# Values estimated by a neural network for materials that may not exist (not calculations)

ML-r2SCAN gives a crystalline AlTa gate on Al2O3, with 2 interfacial O atoms per nm² (remark: a learned potential made the glass) an unrelaxed W_ad of 2.35 J/m2.

ML-r2SCAN gives AlRu on amorphous SiO2 (remark: a learned potential made the glass) an unrelaxed W_ad of 0.94 J/m2.

ML-r2SCAN predicts that a Ba3Sr gate on HfSiO4 (remark: a learned potential made the glass) has an unrelaxed W_ad of 2.65 J/m2.

ML-r2SCAN gives a Ni3Ru gate on SiO2 (remark: a learned potential made the glass) an unrelaxed W_ad of 0.82 J/m2.

ML-r2SCAN predicts that a crystalline TaZn gate on HfSiO4 (remark: a learned potential made the glass) has an unrelaxed W_ad of 1.97 J/m2.

ML-r2SCAN gives a crystalline MoZrC2 gate on ZrO2 (remark: a learned potential made the glass) an unrelaxed W_ad of 1.95 J/m2.

ML-r2SCAN gives a Zn3Zr gate on SiO2 (remark: a learned potential made the glass) an unrelaxed W_ad of 0.49 J/m2.

ML-r2SCAN gives a largely disordered BaTa gate on Al2O3 (remark: a learned potential made the glass) an unrelaxed W_ad of 2.81 J/m2.

ML-r2SCAN gives a crystalline NbTa gate on ZrO2, with 4.5 interfacial O atoms per nm² (remark: a learned potential made the glass) an unrelaxed W_ad of 3.29 J/m2.

ML-r2SCAN predicts that a crystalline VAlC2 gate on HfO2, with 2 interfacial O atoms per nm² (remark: a learned potential made the glass) has an unrelaxed W_ad of 3.46 J/m2.

ML-r2SCAN gives a Hf3Zr gate on Al2O3 (remark: a learned potential made the glass) an unrelaxed W_ad of 3.83 J/m2.

ML-r2SCAN gives a crystalline NbW gate on SiO2 (remark: a learned potential made the glass) an unrelaxed W_ad of 2.23 J/m2.

ML-r2SCAN predicts that a CdHf gate on ZrO2 (remark: a learned potential made the glass) has an unrelaxed W_ad of 2.24 J/m2.

ML-r2SCAN predicts that Ba3Cr on amorphous SiO2 (remark: a learned potential made the glass) has an unrelaxed W_ad of 2.92 J/m2.

ML-r2SCAN predicts that a Zr3Nb gate on Al2O3, with 7 interfacial O atoms per nm² (remark: a learned potential made the glass) has an unrelaxed W_ad of 2.50 J/m2.

ML-r2SCAN gives an IrMg gate on Al2O3, with 2 interfacial O atoms per nm² (remark: a learned potential made the glass) an unrelaxed W_ad of 2.85 J/m2.

ML-r2SCAN gives a CuNi gate on SiO2 (remark: a learned potential made the glass) an unrelaxed W_ad of 0.52 J/m2.

ML-r2SCAN gives a crystalline Sr3HfN4 gate on Al2O3 (remark: a learned potential made the glass) an unrelaxed W_ad of 2.57 J/m2.

ML-r2SCAN gives a CoNb gate on HfSiO4 (remark: a learned potential made the glass) an unrelaxed W_ad of 1.81 J/m2.

ML-r2SCAN gives a WMg gate on HfO2, with 4.5 interfacial O atoms per nm² (remark: a learned potential made the glass) an unrelaxed W_ad of 3.20 J/m2.

ML-r2SCAN predicts that a NbNi gate on ZrO2 (remark: a learned potential made the glass) has an unrelaxed W_ad of 3.05 J/m2.

ML-r2SCAN predicts that a crystalline MoHfC2 gate on ZrO2 (remark: a learned potential made the glass) has an unrelaxed W_ad of 2.11 J/m2.

ML-r2SCAN gives a Pt3Ba gate on Al2O3 (remark: a learned potential made the glass) an unrelaxed W_ad of 1.24 J/m2.

ML-r2SCAN gives a WIr gate on HfSiO4 (remark: a learned potential made the glass) an unrelaxed W_ad of 1.52 J/m2.